Predictions of a model fitted to DFT for real and hypothetical materials.

At the ML-r2SCAN meta-GGA level, Rb2Ga(PO3)6 in R-3 shows an E_form of -2.3 eV atom⁻¹.
At the ML-r2SCAN meta-GGA level, Ge/Zr site exchange in Zr3Pd4Ge in Pmmm (charge: 0) shows an antisite pair formation energy (nearby sites) of 1.1 eV.
According to ML-r2SCAN meta-GGA, a neutral P vacancy in RaSi7P10 in P1 (P-rich) has a defect formation enthalpy ΔHf of 1.9 eV.
At the ML-HSE06+SOC level, Hg0.25Cd0.6875Mg0.0625Te/ZnMgTe (Zn content 18.75%) (substrate: Hg0.3125Cd0.6875Te(001)) (remark: this method failed a lab check) shows a ΔEc (Zn0.1875Mg0.8125Te relative to Hg0.25Cd0.6875Mg0.0625Te) of 1.1 eV.
According to ML-HSE06 hybrid DFT, La3AlRuTe7 in P6_3 has a predicted band-gap energy of 1.4 eV.
At the ML-r2SCAN with HSE06's shift level, a-Mg37Zr8.7O54.3 (remark: a learned potential made the glass; this method failed a lab check) shows a predicted Tauc band gap of 5.0 eV.
According to ML-r2SCAN+rVV10 with HSE06 band edges, Pm-3m YMg(100) on Pmc21 ScAlN2(100) [wurtzite (11-20)] (remark: this method failed a lab check) has an n-type SBH of 1.5 eV.
According to ML-r2SCAN meta-GGA, CsAgSe2 in Cmcm has a static dielectric constant ε0 of 9.
At the ML-r2SCAN meta-GGA level, Sn2SrPd9 in C2/m shows a K0 of 130 GPa.
According to ML-r2SCAN meta-GGA, the a-SiO2/Mo3Tl interface (remark: a learned potential made the glass) has an unrelaxed Wad of 0.3 J/m².
At the ML-r2SCAN meta-GGA level, CsAu5Ga9(122) surface in Pmmm shows a specific surface energy of 0.6 J/m².
According to ML-r2SCAN+rVV10 with HSE06 band edges, the anti-ThCr2Si2-type La2BiO2(101)/orthorhombic LaRhO3(100) interface (remark: this method failed a lab check) has an n-type SBH of 0.8 eV.
At the ML model of a learned potential level, a-GeSbSeS (atomic ratio Ge:Sb:Se:S = 31:15:21:33) shows a mass density (ρ) of 4.1 g/cm^3.
At the ML-r2SCAN+rVV10 level, rhombohedral CuInO2(01-12) on a monoclinic Ca3V2O8(100) substrate (remark: this method failed a lab check) shows a work of separation per unit area of 1.1 J/m².
At the ML-r2SCAN+rVV10 level, Fm-3m YH2(110) on P63/mmc Zr2N2S(10-10) (remark: this method failed a lab check) shows a work of separation per unit area of 1.4 J/m².
At the ML-r2SCAN meta-GGA level, Si(111) contacted by NiAs2, with interfacial Al shows a γ_int of 0.6 J/m².
According to ML-HSE06 hybrid DFT, Mg2Zn2Ir2Se7(110) surface in P-43m (from the bulk band edges) has an IP of 5.7 eV.
According to ML-r2SCAN meta-GGA, CaCrPdP2 in I-4m2 has a K0 of 88 GPa.
At the ML-r2SCAN+rVV10 level, a-Al29.4Zr4.6Ge4.2O61.8 (remark: a learned potential made the glass) shows an energy of formation of -3.1 eV atom⁻¹.
At the ML-r2SCAN+rVV10 level, W3TeMo3(12-30) surface in P6_3/m shows a specific surface energy of 2.4 J/m².
According to ML-r2SCAN meta-GGA, Sc3NbCr12Tc4(001) surface in C2/m has a specific surface energy of 2.3 J/m².
At the ML-HSE06+SOC level, In0.125Ga0.875As0.625Sb0.375/AlAsSb (Sb content 43.75%) (substrate: GaAs0.625Sb0.375(110)) (remark: this method failed a lab check) shows a ΔEv (In0.125Ga0.875As0.625Sb0.375 relative to AlAs0.5625Sb0.4375) of 0.5 eV.
At the ML-r2SCAN meta-GGA level, the a-ZrO2/Be3Bi interface (remark: a learned potential made the glass; this method failed a lab check) shows an effective work function (EWF) of 3.7 eV.
At the ML-HSE06 hybrid DFT level, a-SiAsTe (atomic ratio Si:As:Te = 21:22:57) (remark: a learned potential made the glass) shows a predicted electronic gap not counting tail states of 1.6 eV.
At the ML-DFT (PBEsol) level, Mn3N2 in I4/mmm shows an electrical resistivity at 300 K of 54 uOhm cm.
According to ML-HSE06+D3, VW17Se36 in P-6m2 has a predicted band-gap energy of 0.1 eV.
At the ML-r2SCAN meta-GGA level, TiTaN3(001) surface in P4_2/m shows an IP of 5.7 eV.
According to ML-r2SCAN+rVV10, Bi15Li13NO2 in P-1 has a predicted band-gap energy of 0.0 eV.
According to ML-r2SCAN+rVV10, amorphous Si29Ge21Te50 (remark: a learned potential made the glass) has a mass density (ρ) of 4.6 g/cm^3.
At the ML-r2SCAN+rVV10 with HSE06 band edges level, monolayer HfSe2 on Co(10-10) (remark: this method failed a lab check) shows an n-type SBH of 0.2 eV.
At the ML-r2SCAN+rVV10 level, Se/W site exchange in WMoSe4 in P-6m2 (charge: 0) shows an antisite pair formation energy (nearby sites) of 7.8 eV.
According to ML-r2SCAN+rVV10, In7GaP8(211) surface in F-43m (from the bulk band edges) has an IP of 5.2 eV.